Within ML-r2SCAN+rVV10, Ti(0001)/LaOCl(001) (remark: this method failed a lab check) is found to have an interface separation energy of 1.04 J/m². Within ML-r2SCAN+rVV10, Ag(111)/YSi(111) (remark: this method failed a lab check) is found to have an interface separation energy of 1.87 J/m². Within ML-r2SCAN+rVV10, In(101)/Y<sub>2</sub>SiO<sub>5</sub>(−111) (remark: this method failed a lab check) is found to have an interface separation energy of 0.68 J/m². Within ML-r2SCAN+rVV10, Rh(001)/TiN(110) (remark: this method failed a lab check) is found to have an interface separation energy of 4.13 J/m². Within ML-r2SCAN+rVV10, Ni(111)/V-ended VB<sub>2</sub>(0001) (remark: this method failed a lab check) is found to have an interface separation energy of 5.49 J/m². Within ML-r2SCAN+rVV10, NiAl(110)/Zr-ended SrZrO<sub>3</sub>(101) (remark: this method failed a lab check) is found to have an interface separation energy of 1.45 J/m². Fe(110)/Sr-ended SrZrO<sub>3</sub>(101) was studied in ML-r2SCAN+rVV10 (remark: this method failed a lab check), where its interface separation energy equals 1.33 J/m². Ca(111)/α-cristobalite-structured SiO<sub>2</sub>(101) was studied in ML-r2SCAN+rVV10 (remark: this method failed a lab check), where its interface separation energy equals 0.45 J/m². Within ML-r2SCAN+rVV10, Ru(0001)/CoSi<sub>2</sub>(111) (remark: this method failed a lab check) is found to have an interface separation energy of 4.46 J/m². Within ML-r2SCAN+rVV10, Cd(0001) on NbC(001) (rock salt structure) (remark: this method failed a lab check) is found to have an interface separation energy of 1.09 J/m². Within ML-r2SCAN+rVV10, Al(111)/C-ended W<sub>2</sub>C(110) (remark: this method failed a lab check) is found to have an interface separation energy of 2.62 J/m². Cr(110)/Ta-ended TaB<sub>2</sub>(0001) was studied in ML-r2SCAN+rVV10 (remark: this method failed a lab check), where its interface separation energy equals 5.03 J/m². Within ML-r2SCAN+rVV10, Ru(0001)/B-ended Ta<sub>2</sub>B(001) (remark: this method failed a lab check) is found to have an interface separation energy of 5.46 J/m². Within ML-r2SCAN+rVV10, Ag(111)/SrMoO<sub>4</sub>(001) (remark: this method failed a lab check) is found to have an interface separation energy of 0.50 J/m². Within ML-r2SCAN+rVV10, Mg(0001)/VSi<sub>2</sub>(11−21) (remark: this method failed a lab check) is found to have an interface separation energy of 1.82 J/m². Within ML-r2SCAN+rVV10, Tl(0001)/MoO<sub>3</sub>(100) (remark: this method failed a lab check) is found to have an interface separation energy of 0.71 J/m². Al(111)/WO<sub>3</sub>(010) was studied in ML-r2SCAN+rVV10 (remark: this method failed a lab check), where its interface separation energy equals 1.34 J/m². Within ML-r2SCAN+rVV10, Ag(111)/Pd<sub>2</sub>Si(11−21) (remark: this method failed a lab check) is found to have an interface separation energy of 2.33 J/m². AgMg(110)/AlF<sub>3</sub>(11−20) was studied in ML-r2SCAN+rVV10 (remark: this method failed a lab check), where its interface separation energy equals 0.48 J/m². Ga(010)/TiB(210) was studied in ML-r2SCAN+rVV10 (remark: this method failed a lab check), where its interface separation energy equals 2.79 J/m². Within ML-r2SCAN+rVV10, TiAl(101)/TiN(001) (remark: this method failed a lab check) is found to have an interface separation energy of 2.20 J/m². Within ML-r2SCAN+rVV10, Ni(001) on Ti2N(111) (anti-rutile structure) (remark: this method failed a lab check) is found to have an interface separation energy of 3.91 J/m². Ti(0001)/NiSi(111) was studied in ML-r2SCAN+rVV10 (remark: this method failed a lab check), where its interface separation energy equals 4.53 J/m². Within ML-r2SCAN+rVV10, AgMg(110)/SrO-ended SrTiO<sub>3</sub>(001) (remark: this method failed a lab check) is found to have an interface separation energy of 0.83 J/m². Within ML-r2SCAN+rVV10, Zn(0001)/Pd<sub>2</sub>Si(0001) (remark: this method failed a lab check) is found to have an interface separation energy of 2.10 J/m². Sb(0001)/MoSi<sub>2</sub>(110) was studied in ML-r2SCAN+rVV10 (remark: this method failed a lab check), where its interface separation energy equals 1.15 J/m². Within ML-r2SCAN+rVV10, Y(0001)/corundum-structured In<sub>2</sub>O<sub>3</sub>(11−20) (remark: this method failed a lab check) is found to have an interface separation energy of 4.33 J/m². Within ML-r2SCAN+rVV10, Al<sub>3</sub>Sc(111)/polar orthorhombic hafnia-structured ZrO<sub>2</sub>(100) (remark: this method failed a lab check) is found to have an interface separation energy of 1.48 J/m². Within ML-r2SCAN+rVV10, Cu(111)/BaO-ended BaSnO<sub>3</sub>(001) (remark: this method failed a lab check) is found to have an interface separation energy of 0.71 J/m². Within ML-r2SCAN+rVV10, Rh(111)/BP(110) (remark: this method failed a lab check) is found to have an interface separation energy of 3.51 J/m². Within ML-r2SCAN+rVV10, Rh(111)/PdSi(011) (remark: this method failed a lab check) is found to have an interface separation energy of 4.06 J/m². Pt(001)/Si-ended Ti<sub>3</sub>SiC<sub>2</sub>(0001) was studied in ML-r2SCAN+rVV10 (remark: this method failed a lab check), where its interface separation energy equals 5.08 J/m².